Surrogate-model predictions

surrogate DFT-HSE06 predicts that C_i diffusion in rutile GeO2 (space group P4_2/mnm) (net charge +4) has a migration barrier of 1.23 eV.